Estimates for ideal, clean interfaces

| Compound | Method | Remark | Result |
|---|---|---|---|
| P-6m2 WN(10-12) on Pmmn Cu3Sn(100) | ML-estimated r2SCAN+rVV10 | - | work of separation per unit area 3.34 J m⁻² |
| tetragonal TiSb₂(110)/hexagonal ThNi₂(10-10) interface | ML-estimated r2SCAN+rVV10 | - | work of separation per unit area 3.29 J m⁻² |
| Cmc21 Ca3Ti2O7(110) on Pcca BiGaO3(010) | ML-estimated r2SCAN+rVV10 | - | work of separation per unit area 0.89 J m⁻² |
| cubic AlSb(110)/tetragonal Cu₂CdGeTe₄(110) interface | ML-estimated r2SCAN+rVV10 | - | work of separation per unit area 0.81 J m⁻² |
| Pm-3m ThTe(110) on Fm-3m PbTe(100) | ML-estimated r2SCAN+rVV10 | this method failed a lab check: work of separation | work of separation per unit area 1.06 J m⁻² |
| hexagonal Pt₂Si₃(10-10)/cubic LaMg(100) interface | ML-estimated r2SCAN+rVV10 | - | work of separation per unit area 2.97 J m⁻² |
| cubic Rh₂P(100)/cubic ScPt(110) interface | ML-estimated r2SCAN+rVV10 | - | work of separation per unit area 3.93 J m⁻² |
| hexagonal NiSb(0001)/tetragonal Nb₄O₅(101) interface | ML-estimated r2SCAN+rVV10 | - | work of separation per unit area 2.62 J m⁻² |
| cubic Au(111)/cubic Cr(111) interface | ML-estimated r2SCAN+rVV10 | - | work of separation per unit area 3.42 J m⁻² |
| orthorhombic CaAg(010)/tetragonal FePt(001) interface | ML-estimated r2SCAN+rVV10 | - | work of separation per unit area 2.47 J m⁻² |
| cubic BP(110)/trigonal SrMg₂N₂(0001) interface | ML-estimated r2SCAN+rVV10 | - | work of separation per unit area 0.96 J m⁻² |
| hexagonal TiB₂(10-12)/tetragonal Ti₅Si₄(101) interface | ML-estimated r2SCAN+rVV10 | - | work of separation per unit area 4.02 J m⁻² |
| cubic ZrIr₃(100)/orthorhombic Bi₂SiO₅(100) interface | ML-estimated r2SCAN+rVV10 | this method failed a lab check: work of separation | work of separation per unit area 3.13 J m⁻² |
| cubic HfC(100)/orthorhombic GeF₂(011) interface | ML-estimated r2SCAN+rVV10 | this method failed a lab check: work of separation | work of separation per unit area 1.4 J m⁻² |
| Ga(010)–Li₂SiO₃(100) interface | ML-estimated r2SCAN+rVV10 | this method failed a lab check: a work of adhesion's change between two substrates | interface separation energy 0.28 J m⁻² |
| rhombohedral PdCoO₂(01-12)/cubic RbAu(110) interface | ML-estimated r2SCAN+rVV10 | this method failed a lab check: work of separation | work of separation per unit area 0.99 J m⁻² |